| crystal | space group | theory | density of states effective mass for electrons [m₀] |
|---|---|---|---|
| CaCuH3 | Cmc21, #36 | ML-r²SCAN | 1.3 |
| RbK2YV2O8 | P-3m1, #164 | ML-r²SCAN | 3 |
| LaNb3S8F7 | P4/mmm, #123 | ML-r2SCAN+rVV10 | 6 |
| C16H24CuN2O14Se2 | P-1, #2 | ML-r2SCAN+rVV10 | 11 |
| Li3BiO4 | P42/mnm, #136 | ML-r2SCAN+U | 0.5 |
| TlAlSeO6 | P-31c, #163 | ML-r²SCAN | 0.3 |
| K3Li4LuAs2Se10 | I-42m, #121 | ML-r2SCAN+rVV10 | 0.6 |
| Ca8PtSi2O14 | C2, #5 | ML-r²SCAN | 7 |
| Ag8SiTe6 | Pmn21, #31 | ML-r²SCAN | 0.15 |
| C4H10BaN2O5 | P-1 | ML-r2SCAN+rVV10 | 6 |
| SnOSe | C2, #5 | ML-r2SCAN+rVV10 | 0.3 |
| RbTl2InBr4 | P2/m, #10 | ML-r2SCAN+rVV10 | 0.5 |
| Rb2Ca2Ti2O7 | P-3m1, #164 | ML-r²SCAN | 4 |
| Cs5K4Tl7F30 | R-3m | ML-r²SCAN | 0.7 |
| Rb3AgCl4 | Cmmm, #65 | ML-r2SCAN+rVV10 | 0.4 |
| BiNaTiS4 | Pmn21 | ML-r²SCAN | 3 |